# Estimates from a network trained on simulations

crystal & symmetry & theory & largest frequency gap in the phonon band structure [cm⁻¹] \\
\hline
Sr2LaAg5S6 & C2/m & ML-DFT-r2SCAN & 17 \\
Bi$_{3}$Nb$_{2}$ & C2/m & ML-r2SCAN+rVV10 & 7 \\
Ag$_{3}$As$_{3}$In$_{2}$O$_{12}$ & C2/c & ML-DFT-r2SCAN & 214 \\
C$_{3}$Pt$_{2}$ & Pnnm & ML-DFT-r2SCAN & 643 \\
Cr$_{2}$H$_{6}$KO$_{14}$Sc$_{3}$ & R$\bar{3}$m & ML-DFT-r2SCAN & 2531 \\
AgBi$_{2}$NiZn & P1 & ML-r2SCAN+rVV10 & 12 \\
Ba$_{3}$Fe$_{3}$Ge$_{2}$NbO$_{14}$ & P321 & ML-r2SCAN+U & 58 \\
CoTe8Pd2 & Cmce & ML-DFT-r2SCAN & 8 \\
B$_{2}$O$_{4}$Sr & C2/c & ML-r2SCAN+U & 52 \\
La$_{2}$O$_{2}$Se$_{3}$Sn & Pnma & ML-DFT-r2SCAN & 39 \\
CoSb$_{2}$W & P6$_{3}$/mmc & ML-DFT-r2SCAN & 6 \\
Ca$_{3}$N$_{6}$Ta$_{2}$V$_{2}$ & P6$_{3}$/mmc & ML-r2SCAN+rVV10 & 69 \\
ordered Hg$_{0.5}$Zn$_{0.5}$Se & I$\bar{4}$2d & ML-DFT-r2SCAN & 16 \\
Tl2GaFeO6 & R3 & ML-r2SCAN+U & 9 \\
Br$_{12}$SiTe$_{2}$ & Pnnm & ML-r2SCAN+rVV10 & 127 \\
CuZnPtO4 & Imma & ML-DFT-r2SCAN & 15 \\